Estimates, from a fitted model

Columns: ML-estimated atomic volume [Å³]; ML-estimated enthalpy of formation ΔH_f [eV/atom]; ML-estimated total thermal conductivity [W/(cm K)]; ML-estimated melting point [K]
BaGa2O4 15.5 -2.59 0.0367 1849
CdSi3HgS8 23 -0.73 0.0100 1047
LaCdAsO5 14.1 -2.36 0.0243 1650
Na5CuHO4 13.2 -1.44 0.0250 992
IrZn22 14.8 -0.11 0.449 875
K2Ni(SeS4)2·2H2O 19.7 -0.54 0.0109 546
Ba2V2Fe2P4O (#139) 18.1 -1.21 0.0313 1722
Rb3AlP2 33 -0.64 0.0106 1027
Li6MnH6SO6 10.3 -1.62 0.0270 858
Nd2As2H2Se4O17 13.6 -1.71 0.0154 998
TiPSe2 20 -0.93 0.0268 1212
BiB2S4F (#145) 18.2 -0.78 0.0142 929
Cd0.7Zn0.3As2HF13 13.1 -2.23 0.0147 465
Mg2As2Se5 24 -0.71 0.0169 949
H7RuN7Cl5 13.7 -0.12 0.0223 390
Sr4PdO6 14.6 -2.50 0.0215 2002
Tb2Mn3Ir5 16.6 -0.53 0.108 1969
N2O3Cl 15.7 -0.04 0.0203 239
CoRePd (#129) 13.3 0.00 0.365 1722
FeH6SO7 9.1 -1.26 0.0177 608
CoF10C4Se2 14.6 -1.48 0.0146 414
La3Cd3SiAs3O5 18.5 -2.14 0.0179 1650
RbCeTe6P2 35 -0.70 0.0063 968
SrInAg2 24 -0.31 0.284 1015
SrTe5H3O3 20 -0.83 0.0115 689
Yb2W3O12 13.6 -2.80 0.0344 1707
Sr2.1Ba0.9In2 40 -0.43 0.0161 1042
Cs6Fe24CuS26Cl 21 -0.78 0.0153 1267
PH8CNO3 8.5 -0.85 0.0138 419
KPr5C2Cl10 26 -2.20 0.0090 1124
Mg2.5Cu0.5V2O8 (P21/c) 11.4 -2.61 0.0309 1534
CdPt2O5 12.1 -0.82 0.090 1515